* monoclinic Ca7MgCd2O10 (space group Cm): ML-r2SCAN density of states effective mass for electrons 0.41 m_0
* rhombohedral HfGeSe3 (space group R-3): ML-r2SCAN density of states effective mass for electrons 2.37 m_0
* Ba4AmAl9Bi4O29 (space group P-1): ML-r2SCAN density of states effective mass for electrons 3.2 m_0
* rhombohedral Sn3MgBr8 (space group R-3m): ML-r2SCAN+U+rVV10 density of states effective mass for electrons 0.67 m_0
* trigonal Li5ReN4 (space group P3m1): ML-r2SCAN density of states effective mass for electrons 3.9 m_0
* triclinic BaY2C2O7F2 (space group P-1): ML-r2SCAN density of states effective mass for electrons 4.3 m_0
* monoclinic Cs2RbNaAg2P2 (space group P21/m): ML-r2SCAN+rVV10 density of states effective mass for electrons 0.48 m_0
* orthorhombic Sr4In2O7 (space group Cmcm): ML-r2SCAN+rVV10 density of states effective mass for electrons 0.37 m_0
* P5Te7I (space group Cm): ML-r2SCAN+rVV10 density of states effective mass for electrons 0.73 m_0
* monoclinic Rb4Ni3Bi2P2S13 (space group P21/c): ML-r2SCAN+rVV10 density of states effective mass for electrons 4.4 m_0
* trigonal Ca3Al3SbGe2O14 (space group P321): ML-r2SCAN density of states effective mass for electrons 0.44 m_0
* orthorhombic Sr2HgAsP (space group Cmc21): ML-r2SCAN+rVV10 density of states effective mass for electrons 0.102 m_0
* triclinic BaTm2SbO6 (space group P1): ML-r2SCAN density of states effective mass for electrons 4.5 m_0
* monoclinic C5H12BrNO (space group P21/m): ML-r2SCAN+rVV10 density of states effective mass for electrons 1.64 m_0
* trigonal CsAgThF6 (space group P-3): ML-r2SCAN density of states effective mass for electrons 0.69 m_0
* AgGaCl4 (space group I-4): ML-r2SCAN+rVV10 density of states effective mass for electrons 0.46 m_0